Estimated by a model fitted to DFT

Q: What does ML-predicted r2SCAN+rVV10 give for P63/mmc Ta2AlC(0001) on Fm-3m YH2(111)?
A: The work per unit area to separate the interface into two free surfaces is 2.6 J m-2.

Q: What does ML-predicted r2SCAN+rVV10 give for a Nb<sub>3</sub>Ge(111)/MoGe<sub>2</sub>(001) stack?
A: The work per unit area to separate the interface into two free surfaces is 4.3 J m-2.